# Estimates from a network trained on simulations for materials that may not exist

Within ML-HSE06 hybrid DFT, orthorhombic RbLaGeS4 (#62) is found to have an electronic part of the relative permittivity (ε_el) of 4.31. Within ML-HSE06 hybrid DFT, Rb2Tl2PtS4 (Pnnn) is found to have an electronic part of the relative permittivity (ε_el) of 5.57. monoclinic Sc2GeTe4 (#12) was studied in ML-r2SCAN meta-GGA, where its ε_∞ (r2SCAN) equals 15.3. La3ZnGaS7 (P63) was studied in ML-HSE06 hybrid DFT, where its electronic part of the relative permittivity (ε_el) equals 6.05. Within ML-r2SCAN+U, Mo2O4(As2O7) (Pnma) is found to have an electronic part of the relative permittivity (ε_el) of 3.57. Within ML-r2SCAN+U and HSE06, orthorhombic Rb3Co(PO3)Cl4 (#62) is found to have an electronic part of the relative permittivity (ε_el) of 2.49. Within ML-r2SCAN meta-GGA, Ca2TaN3 (C2/c) is found to have an electronic part of the relative permittivity (ε_el) of 5.66. monoclinic Sb2MgS4 (#12) was studied in ML-r2SCAN meta-GGA, where its electronic part of the relative permittivity (ε_el) equals 7.28. KBi(SO4)I2 (P212121) was studied in ML-HSE06 hybrid DFT, where its electronic part of the relative permittivity (ε_el) equals 3.63. FrSr2Nb3O10 (R-3) was studied in ML-r2SCAN meta-GGA, where its ε_∞ (r2SCAN) equals 4.14. cubic BaLa2O4 (barium lanthanum oxide) (#227) was studied in ML-r2SCAN meta-GGA, where its electronic part of the relative permittivity (ε_el) equals 3.75. Within ML-HSE06 hybrid DFT, tetragonal FrSn2Br5 (francium tin bromide) (#140) is found to have an electronic part of the relative permittivity (ε_el) of 4.49. tetragonal Na6SiB2O8 (#107) was studied in ML-r2SCAN meta-GGA, where its ε_∞ (r2SCAN) equals 2.37. triclinic V3Zn3Cr6Cu2O20 (#1) was studied in ML-r2SCAN+U and HSE06, where its electronic part of the relative permittivity (ε_el) equals 5.40. Within ML-r2SCAN meta-GGA, trigonal Ba7I2F12 (#164) is found to have an ε_∞ (r2SCAN) of 2.71. Within ML-HSE06 hybrid DFT, monoclinic Li(H2SO3)(HSO3) (#7) is found to have an electronic part of the relative permittivity (ε_el) of 2.40. orthorhombic BaLaON (#29) was studied in ML-r2SCAN meta-GGA, where its electronic part of the relative permittivity (ε_el) equals 4.86. monoclinic K2NiTiO4 (potassium nickel titanium oxide) (#13) was studied in ML-HSE06, on the structure from r2SCAN+U, where its electronic part of the relative permittivity (ε_el) equals 3.77. rhombohedral LiBe4P3 (lithium beryllium phosphide) (#166) was studied in ML-r2SCAN meta-GGA, where its electronic part of the relative permittivity (ε_el) equals 8.7. Within ML-r2SCAN meta-GGA, KNbS5 (P21/c) is found to have an electronic part of the relative permittivity (ε_el) of 5.55. rhombohedral ScSbTe3 (#160) was studied in ML-HSE06 hybrid DFT, where its electronic part of the relative permittivity (ε_el) equals 16.8. Within ML-r2SCAN meta-GGA, triclinic Ga6Si2GeSe3 (#2) is found to have an ε_∞ (r2SCAN) of 11.0. trigonal Na3Ca2PN4 (#164) was studied in ML-r2SCAN meta-GGA, where its ε_∞ (r2SCAN) equals 4.26. Within ML-r2SCAN meta-GGA, trigonal K3Li(SO4)2 (#164) is found to have an electronic part of the relative permittivity (ε_el) of 2.35. Within ML-r2SCAN meta-GGA, Na3SnTe3 (Im-3) is found to have an ε_∞ (r2SCAN) of 5.97. tetragonal Gd2Y2Cl3O4F (#99) was studied in ML-HSE06 hybrid DFT, where its electronic part of the relative permittivity (ε_el) equals 3.56. ScAl3Te6 (Imm2) was studied in ML-r2SCAN meta-GGA, where its electronic part of the relative permittivity (ε_el) equals 7.48. Within ML-HSE06 hybrid DFT, La14FeCo6Br2O27 (Pm) is found to have an electronic part of the relative permittivity (ε_el) of 4.55. Within ML-PBEsol+U, rhombohedral CsFr3Ba4Fe2Nb6O24 (#160) is found to have an electronic part of the relative permittivity (ε_el) of 5.85. Within ML-r2SCAN and HSE06, monoclinic Ba2SnH6PdO9 (#14) is found to have an electronic part of the relative permittivity (ε_el) of 3.29. Na2TeO4 (Fd-3m) was studied in ML-r2SCAN meta-GGA, where its ε_∞ (r2SCAN) equals 2.75. Within ML-r2SCANh, K2Ta4O11 (C2/m) is found to have an electronic part of the relative permittivity (ε_el) of 4.12.